Crystal	Space group	Case	Functional	Remark	Result
YCsGeSe<sub>3</sub>	P2<sub>1</sub>/m	temperature: 300	ML-r²SCAN+rVV10	-	isotropic average of the lattice thermal conductivity tensor at 300 K without isotopic disorder (phonon Boltzmann equation, r2SCAN meta-GGA) 1.40 W m-1 K-1
Zr2Ge3	Imma	-	ML-GGA-PBEsol	-	electron-phonon resistivity at 300 K 36.6 μΩ cm
glassy In<sub>2</sub>O<sub>3</sub>–SiO<sub>2</sub>–ZnO–SnO<sub>2</sub> (28.2 mol% In<sub>2</sub>O<sub>3</sub>, 38.5 mol% SiO<sub>2</sub>, 16.7 mol% ZnO, 16.7 mol% SnO<sub>2</sub>)	-	-	ML-r²SCAN with HSE06's shift	a learned potential made the glass; this method failed a lab check	predicted optical band gap E<sub>g</sub> from the Tauc plot 2.99 eV
LiScZrS4	Imma	(112) surface	ML-r2SCAN meta-GGA	-	E<sub>vac</sub> − E<sub>VBM</sub> 6.10 eV
1L-WSi<sub>2</sub>N<sub>4</sub> in contact with NiSi<sub>2</sub>(110)	-	-	ML-r²SCAN+rVV10	-	rigid work of separation 0.34 J/m^2
Gd<sub>6</sub>S (0001) surface	R-3m	-	ML-r2SCAN meta-GGA	-	γ<sub>surf</sub> 0.90 J/m^2
Tl2S3	R-3c	S migration by the vacancy mechanism, charge: -2, path: the easiest	ML-HSE06 on a learned potential's paths	-	migration barrier 0.61 eV
cubic C(100)/cubic AlAs(110) interface	-	-	ML-r²SCAN+rVV10 with HSE06 band edges	-	valence band offset ΔE<sub>v</sub> (positive if lower in AlAs) 0.33 eV